amorphous Ge29Si13Te30S28; ML-r²SCAN+D3 (remark: a learned potential made the glass); predicted bandgap without tail states 1.4 eV
Ti5AgGe3 (space group P63/mcm), (10-10) surface; ML-DFT-r2SCAN; work function φ 4.5 eV